Learned estimates of DFT results for materials that may not exist (not simulated directly)

We ran ML-r2SCAN+rVV10 on Cs4GeHg2SiTe8 (210) (Pnma) and found that its specific surface energy is 0.27 J/m².
We ran ML-r2SCAN+rVV10 on BeBr2I2Zn (Ibam) (remark: without LO-TO splitting) and found that its highest phonon wavenumber at q = 0 (without LO–TO splitting) is 508 cm⁻¹.
We ran ML-r2SCAN+rVV10 with HSE06 band edges on the 1L-GeSe/HfTe2 interface (remark: this method failed a lab check) and found that its n-type Schottky barrier height is 1.58 eV.
When Al2Ga4In2N7Sb (Pm) is calculated with ML-r2SCAN+rVV10, the B0 is 151 GPa.
We ran ML-r2SCAN+U on NO26RbSbTaTe6 (P1) and found that its estimated band-gap energy is 1.85 eV.
We ran ML-r2SCAN meta-GGA on the neutral N vacancy (V(N)) in AuN2PSr6 (Pmn21) (nitrogen chemical potential at its upper limit) and found that its formation energy is 1.46 eV.
When O diffusion via vacancies in N2NbOY (Pmc21) (ion charge: -2, path: the easiest) is calculated with ML-HSE06 on a learned potential's paths, the migration energy ΔEm is 1.15 eV.
When Pd4Tl3 (31-1) (C2/c) is calculated with ML-r2SCAN meta-GGA, the specific surface energy is 0.82 J/m².
When Cl2Mg (Pbcm) is calculated with ML-r2SCAN and r2SCAN+rVV10, the high-frequency dielectric constant ε∞ is 2.82.
When defect-spinel Al2S3 (100) (from the bulk band edges) is calculated with ML-r2SCAN+rVV10, the ionization potential is 6.19 eV.
We ran ML-HSE06 with spin–orbit coupling on the junction between CdSe and InP0.5As0.5, pseudomorphic on InP(001) (remark: this method failed a lab check) and found that its conduction band offset Ec(second layer) − Ec(first layer) is 0.10 eV.
When crystalline W3MoN4 on an amorphous HfO2 substrate is calculated with ML-r2SCAN meta-GGA (remark: a learned potential made the glass; this method failed a lab check), the effective metal work function is 4.78 eV.
When melt-quenched amorphous Si19.1Zr10.2B4.8O65.9 is calculated with ML-r2SCAN with HSE06's shift (remark: a learned potential made the glass; this method failed a lab check), the estimated band gap energy by the Tauc method is 5.83 eV.
We ran ML-HSE06 hybrid DFT on As2Ba3NiO9 (10-10) (P63/mmc) (from the bulk band edges) and found that its ionization potential is 5.60 eV.
We ran ML-r2SCAN meta-GGA on BaLi2Se2 (P-3m1) and found that its average linear thermal expansivity at T = 300 K is 19.0 10⁻⁶/K.
When Hf2InRu3 (110) (P4/mmm) is calculated with ML-RPBE, the workfunction is 4.27 eV.
We ran ML-r2SCAN+rVV10 on melt-quenched amorphous Ta11.9Al9.9Hf8.9Ge2.3O67 (remark: a learned potential made the glass) and found that its density ρ is 6.92 g/cm^3.
When amorphous Au68Y32 oxide is calculated with ML-r2SCAN+rVV10 (remark: a learned potential made the glass), the density ρ is 7.82 g/cm^3.
We ran ML-r2SCAN+U on a learned potential's paths on Ca diffusion via vacancies in Ca2GaO6Sb (C2/m) (ion charge: 2, path: the easiest) and found that its migration energy ΔEm is 2.73 eV.
We ran ML-HSE06 with spin-orbit coupling where it matters, over all directions on C8H6BrN (P-1) and found that its CBM effective mass is 4.3 m_0.
We ran ML-r2SCAN with HSE06's shift on amorphous B18S20Se62 (remark: a learned potential made the glass; this method failed a lab check) and found that its estimated band gap energy by the Tauc method is 1.82 eV.
When Al2Cs2In2O7Te (P-1) is calculated with ML-r2SCAN meta-GGA, the estimated band-gap energy is 2.18 eV.
When the junction between Ge0.96875Si0.03125 and Ge0.84375Si0.15625, pseudomorphic on Si(001) is calculated with ML-HSE06 with spin–orbit coupling (remark: this method failed a lab check), the valence band offset Ev(first layer) − Ev(second layer) is 0.13 eV.
When amorphous N44Al34Si18La4 oxide is calculated with ML-r2SCAN meta-GGA (remark: a learned potential made the glass), the static dielectric constant is 6.71.